Sr2NiInN (P21/m) was studied in ML-r2SCAN+rVV10, where its longitudinal acoustic velocity equals 3.74 km/s.